To the reader: each result here is what a machine-learned model estimates the named functional would give, not a calculation or measurement. Some random noise has been added.

With ML-predicted r2SCAN, the minimum segregation energy (interface minus semiconductor interior, at the most favourable site) for the NbPtSi/Ge(001) heterointerface hosting Sb occupying one Ge site (remark: an idealized interface) is about -1.4 eV.
For a system consisting of substitutional Bi at the plane of contact between YSn3 and Ge(001) (remark: an idealized interface), the ML-predicted r2SCAN bulk-to-interface transfer energy (dopant energy at the best interface site minus that in the semiconductor) is -1.1 eV.
With exchange and correlation described by ML-predicted r2SCAN, the dopant segregation energy (positive if the dopant prefers the semiconductor interior to every interface site) for an interstitial Nb atom at the interface between Mo and Si(001) (remark: an idealized interface) is about -2.0 eV.
The entry for an interstitial Ni atom at an interface site in the amorphous B0.9Hf0.1O1.55/Si(001) stack (remark: an idealized interface; a learned potential made the glass) records the ML-predicted r2SCAN minimum segregation energy (interface minus semiconductor interior, at the most favourable site) as -0.2 eV.
In this work, the dopant segregation energy (positive if the dopant prefers the semiconductor interior to every interface site) for an extra Nb atom between lattice sites at the plane of contact between Sc5Si3 and Si(111) (remark: an idealized interface) at the ML-predicted r2SCAN level is -1.9 eV.
The ML-predicted r2SCAN functional places the dopant segregation energy (positive if the dopant prefers the semiconductor interior to every interface site) for interstitial Ru at the junction of Hf5Sn3 and SiGe(110) (remark: an idealized interface) at -3.6 eV.
Q: What is the ML-predicted r2SCAN interface segregation energy (lowest-energy interface site minus semiconductor bulk site) for a single S interstitial sitting between the Yb film and the Si(110) surface (remark: an idealized interface)? A: about -5.3 eV.
When B at an interstitial site at the SiGe(001) face beneath a layer of amorphous Y2O3 (remark: an idealized interface; a learned potential made the glass) is treated with ML-predicted r2SCAN, the best-site segregation energy (interface minus semiconductor interior) is -1.8 eV.
ML-predicted r2SCAN dopant segregation energy for In substituting for Si where PdGa meets Si(001) (remark: an idealized interface): -1.81 eV.
When an interstitial Li atom at the interface that Si(110) forms with NiP3 (relaxed from COD 1526484) (remark: an idealized interface) is treated with ML-predicted r2SCAN, the segregation energy per dopant atom is -0.6 eV.
ML-predicted r2SCAN predicts the bulk-to-interface segregation energy for an interstitial Au atom where Nb3Rh (relaxed from COD 1538197) meets Si(110) (remark: an idealized interface) to be -2.0 eV.
The segregation energy (energy change on moving the dopant from inside the semiconductor to its most stable interface site) obtained with ML-predicted r2SCAN for S on a host lattice site located at the Ge(001)/TiSi2 (C54) boundary (remark: an idealized interface) is -2.76 eV.
The short answer is that the ML-predicted r2SCAN segregation energy for a single W interstitial at the buried interface of Ca5Si3 (relaxed from COD 1525743)-covered Ge(001) (remark: an idealized interface) is -2.5 eV.
Estimated bulk-to-interface transfer energy (dopant energy at the best interface site minus that in the semiconductor) for a single O interstitial at the buried interface of Zr5Si3 (Mn5Si3 type)-covered Si(111) (remark: an idealized interface) (ML-predicted r2SCAN): -1.30 eV.
Note on substitutional Bi at the interface of Nb on Ge(111) (remark: an idealized interface): segregation energy (final minus initial energy as the dopant leaves the semiconductor interior for the best interface site) with ML-predicted r2SCAN is -2.0 eV.
This section concerns interstitial Zr at the interface of Y5Si3 on Ge(001) (remark: an idealized interface), whose dopant segregation energy in ML-predicted r2SCAN is -2.8 eV.
What does ML-predicted r2SCAN give for the bulk-to-interface segregation energy of an extra Cu atom between lattice sites in the interfacial region of W (bcc)/Si(110) (remark: an idealized interface)? about -1.35 eV.
In this work, the segregation energy (final minus initial energy as the dopant leaves the semiconductor interior for the best interface site) for the Al_Si substitutional defect at the SiGe(001) face beneath a layer of Tl (hcp) (remark: an idealized interface) at the ML-predicted r2SCAN level is -0.46 eV.
